Approximate values: calculated results with some random noise added.

In approximate r2SCAN+rVV10 with HSE06 band edges, the Ec(SiC) - Ec(GeAsSe) associated with 4H SiC(11-20) on Pnna GeAsSe(001) is about 1.37 eV.
If approximate r2SCAN+rVV10 with HSE06 band edges is used for R-3 MgPdF6(01-12) on Pbca HfO2(010), the resulting Ec(MgPdF6) - Ec(HfO2) is -3.58 eV.
Turning to F-43m YNiBi(110) on F-43m LiZnP(110), the approximate r2SCAN+rVV10 with HSE06 band edges Ec(YNiBi) - Ec(LiZnP) amounts to -0.6 eV.
Within the approximate r2SCAN+rVV10 with HSE06 band edges approximation, the Ec(AlAs) - Ec(ZnAl2Te4) for a film of AlAs(110) on ZnAl2Te4(100) takes the value -0.36 eV.
If you need the Ec(CdO) - Ec(YTaO4) for a film of CdO(100) on YTaO4(11-1), approximate r2SCAN+rVV10 with HSE06 band edges gives -3.69 eV.
With the approximate r2SCAN+rVV10 with HSE06 band edges functional, the Ec(GeSe) - Ec(LiO) for a film of GeSe(100) on LiO(10-10) works out to -3.03 eV.
The approximate r2SCAN+rVV10 with HSE06 band edges Ec(CuCrO2) - Ec(ZrO2) for a film of CuCrO2(1-102) on cubic ZrO2(110) is about 0.32 eV.
According to approximate r2SCAN+rVV10 with HSE06 band edges, the Ec(Sr2SnS4) - Ec(HfO2) for a film of Sr2SnS4(010) on ferroelectric orthorhombic HfO2(110) equals about -1.19 eV.
Method: approximate r2SCAN+rVV10 with HSE06 band edges; property: Ec(Sr2Nb2O7) - Ec(LaTaO4); structure: a film of Sr2Nb2O7(010) on LaTaO4(100); value: -1.77 eV.
This section concerns a film of PbBrF(001) on rhombohedral GeTe(11-20), whose Ec(PbBrF) - Ec(GeTe) in approximate r2SCAN+rVV10 with HSE06 band edges is -0.22 eV.
Within approximate r2SCAN+rVV10 with HSE06 band edges, the Ec(PtS) - Ec(Sr2PdO3) for a film of PtS(100) on Sr2PdO3(001) comes to -0.08 eV.
When a film of Ag2O(110) on InBr(110) is treated with approximate r2SCAN+rVV10 with HSE06 band edges, the Ec(Ag2O) - Ec(InBr) is about -0.80 eV.
